{"formula": "BaAs2Bi2O7", "sg": "R32", "case": "300 K", "xc": "ML-r²SCAN", "isotopically pure lattice thermal conductivity [W/(m K)]": 0.9}
{"formula": "In0.1875Ga0.8125Sb/In0.875Ga0.125As0.3125P0.6875 on GaSb(001)", "xc": "ML-HSE06 + spin-orbit coupling", "remark": "this method failed a lab check", "hole barrier from the first layer into the second [eV]": 0.7}
{"formula": "Sc2In3Bi3S12", "sg": "P312", "xc": "ML-r²SCAN", "estimated band gap [eV]": 1.9}
{"formula": "Sc6TaO12", "sg": "R-3", "xc": "ML-r²SCAN", "estimated band gap [eV]": 0.0}
{"formula": "Co(10-10)/1L Bi2Te3", "xc": "ML-r2SCAN+rVV10 with HSE06 band edges", "remark": "this method failed a lab check", "electron barrier [eV]": -0.7}
{"formula": "SrLiMn4Ge2O10", "sg": "P-1", "xc": "ML-r2SCAN+U", "energy of formation [eV per atom]": -2.2}
{"formula": "Zn2Te3O8", "sg": "C2/c", "case": "point defect F_Te, at the chemical potential limit most favorable to the defect", "xc": "ML-r2SCAN with HSE06 band edges", "remark": "further charges may be stable", "formation energy with Fermi level in mid gap [eV]": 2.2}
{"formula": "Pt5InGe", "sg": "P4/mmm", "case": "neutral Ge vacancy, Ge-rich", "xc": "ML-r²SCAN", "defect formation energy [eV]": 3.3}
{"formula": "ZrO2/crystalline ScN interface, with 2 O/nm² at the interface", "xc": "ML-r²SCAN", "remark": "a learned potential made the glass", "unrelaxed work of separation [J/m²]": 4.2}
{"formula": "MgMoTeO6", "sg": "P21212", "case": "interstitial H", "xc": "ML-HSE06", "remark": "further charges may be stable", "transition level above valence band (+1/0) [eV]": 3.0}
{"formula": "MgSn6Ge7Se14", "sg": "R3", "case": "(10-11) surface", "xc": "ML-r2SCAN+rVV10", "surface energy [J/m²]": 0.4}
{"formula": "NiAu4S3 (051) surface", "sg": "C2", "xc": "ML-r2SCAN+rVV10", "work function [eV]": 5.6}